Estimates for ideal, clean interfaces

{"formula": "Ir(111) on TiO2-ended SrTiO3(001) (cubic perovskite structure)", "xc": "ML-predicted r2SCAN+rVV10", "remark": "this method failed a lab check: a work of adhesion's change between two substrates", "work of separation [J/m²]": 1.5}